1. Tl₂GeClF₃ (#107): ML-r²SCAN+rVV10 effective hole mass along the crystallographic c axis 2.37 m_e
2. Mg₂GdLaSb₂O₂ (#10): ML-r2SCAN effective hole mass along the crystallographic c axis 2.10 m_e
3. GaSrRbO₃ (#63): ML-r2SCAN effective hole mass along the crystallographic c axis 3.6 m_e
4. Sr₄NiGeBi₄O₁₄ (#102): ML-r²SCAN+U effective hole mass along the crystallographic c axis 2.81 m_e
5. GeCaMnS₃ (#63): ML-r2SCAN effective hole mass along the crystallographic c axis 1.09 m_e
6. PbSeO3 (Pnma): ML-r2SCAN effective hole mass along the crystallographic c axis 2.26 m_e
7. GaTlSe₃ (#40): ML-r²SCAN+rVV10 effective hole mass along the crystallographic c axis 1.64 m_e
8. Tm2O2(SiN2) (P-3m1): ML-r2SCAN effective hole mass along the crystallographic c axis 2.52 m_e
9. Fr2ICl (R-3m): ML-r²SCAN+rVV10 effective hole mass along the crystallographic c axis 7.1 m_e
10. NaBiVO₈Cl (#82): ML-r2SCAN effective hole mass along the crystallographic c axis 6.2 m_e
11. Sr3PN (Pnma): ML-r2SCAN effective hole mass along the crystallographic c axis 1.35 m_e
12. Ba2PtO4 (Pbam): ML-r2SCAN effective hole mass along the crystallographic c axis 1.09 m_e
13. Fr₂AsOF₅ (#107): ML-r2SCAN effective hole mass along the crystallographic c axis 15.8 m_e
14. Si₇H₇BF₃NaO (#29): ML-r²SCAN+rVV10 effective hole mass along the crystallographic c axis 3.2 m_e
15. Ca₇SiN₆ (#60): ML-r2SCAN effective hole mass along the crystallographic c axis 5.1 m_e
16. LuCu2O4 (I41/a): ML-r2SCAN effective hole mass along the crystallographic c axis 5.7 m_e
17. Cu₂V₂Rb₃CsO₈ (#70): ML-r²SCAN+rVV10 effective hole mass along the crystallographic c axis 17.4 m_e
18. Mg₂CO₃F₂ (#6): ML-r²SCAN+U effective hole mass along the crystallographic c axis 11.2 m_e
19. SnBa₃Ge₂O₈ (#164): ML-r2SCAN effective hole mass along the crystallographic c axis 2.08 m_e
20. TaMg₂AcCa₃N₆ (#31): ML-r2SCAN effective hole mass along the crystallographic c axis 2.27 m_e
21. NbRb₂Cl₆ (#128): ML-r²SCAN+rVV10 effective hole mass along the crystallographic c axis 8.6 m_e
22. Sc3Al3Sb4Te3Se9 (C2221): ML-r²SCAN+rVV10 effective hole mass along the crystallographic c axis 1.36 m_e
23. Ra₂IrO₈H₈ (#14): ML-r2SCAN effective hole mass along the crystallographic c axis 10.3 m_e
24. AlZn₂PN₄ (#31): ML-r2SCAN effective hole mass along the crystallographic c axis 1.71 m_e
25. PoTeSe (#164): ML-r2SCAN effective hole mass along the crystallographic c axis 0.43 m_e
26. Zn₄Te₂SeS (#121): ML-r²SCAN+rVV10 effective hole mass along the crystallographic c axis 0.74 m_e
27. ZnSiP₄Os (#8): ML-r2SCAN effective hole mass along the crystallographic c axis 0.68 m_e
28. SnZnMgGeN₄ (#7): ML-r2SCAN effective hole mass along the crystallographic c axis 1.66 m_e
29. RbAsS3 (Immm): ML-r²SCAN+rVV10 effective hole mass along the crystallographic c axis 1.97 m_e
30. Cd₂MgP₂ (#164): ML-r2SCAN effective hole mass along the crystallographic c axis 0.44 m_e
31. Y₂RaH₈ (#71): ML-r2SCAN effective hole mass along the crystallographic c axis 1.00 m_e
32. CdBaAsH (#15): ML-r2SCAN effective hole mass along the crystallographic c axis 0.82 m_e